At the ML-r2SCAN+rVV10 with HSE06 band edges level, monolayer ZrNCl on Cu(100) (remark: this method failed a lab check) shows an n-SBH of 0.1 eV.

According to ML-r2SCAN+rVV10 with HSE06 band edges, the Cu(100)–1L antimonene interface (remark: this method failed a lab check) has an n-SBH of 0.7 eV.

At the ML-r2SCAN+rVV10 with HSE06 band edges level, the Bi(01$\bar{1}$2)–1L phosphorene interface (remark: this method failed a lab check) shows an n-SBH of 0.5 eV.

At the ML-r2SCAN+rVV10 with HSE06 band edges level, monolayer α-In2Se3 (octahedral In down) on IrTe2 (remark: this method failed a lab check) shows an n-SBH of -0.2 eV.

At the ML-r2SCAN+rVV10 with HSE06 band edges level, the HfSiS–1L WSSe (Se side down) interface (remark: this method failed a lab check) shows an n-SBH of 1.5 eV.

According to ML-r2SCAN+rVV10 with HSE06 band edges, the Zn(10$\bar{1}$0)–1L PtS$_2$ interface (remark: this method failed a lab check) has an n-SBH of 0.8 eV.

According to ML-r2SCAN+rVV10 with HSE06 band edges, the Al(110)–1L MoSSe (S side down) interface (remark: this method failed a lab check) has an n-SBH of 0.3 eV.

At the ML-r2SCAN+rVV10 with HSE06 band edges level, the RuAl(110)–1L h-BN interface (remark: this method failed a lab check) shows an n-SBH of 3.0 eV.

At the ML-r2SCAN+rVV10 with HSE06 band edges level, monolayer SnS on ZrSiTe (remark: this method failed a lab check) shows an n-SBH of 1.7 eV.

At the ML-r2SCAN+rVV10 with HSE06 band edges level, the AuAl$_2$(111)–1L GeS interface (remark: this method failed a lab check) shows an n-SBH of 1.0 eV.

At the ML-r2SCAN+rVV10 with HSE06 band edges level, monolayer InSe on NiAl(110) (remark: this method failed a lab check) shows an n-SBH of 0.5 eV.

At the ML-r2SCAN+rVV10 with HSE06 band edges level, the NbS$_2$–1L SnS interface (remark: this method failed a lab check) shows an n-SBH of 1.9 eV.

At the ML-r2SCAN+rVV10 with HSE06 band edges level, the VN(100)–1L GaS interface (remark: this method failed a lab check) shows an n-SBH of 0.4 eV.

At the ML-r2SCAN+rVV10 with HSE06 band edges level, the Re(0001)–1L InSe interface (remark: this method failed a lab check) shows an n-SBH of 0.7 eV.

According to ML-r2SCAN+rVV10 with HSE06 band edges, the Ta(111)–1L SnS$_2$ interface (remark: this method failed a lab check) has an n-SBH of 0.8 eV.

According to ML-r2SCAN+rVV10 with HSE06 band edges, the Rh(111)–1L PdS$_2$ interface (remark: this method failed a lab check) has an n-SBH of 0.8 eV.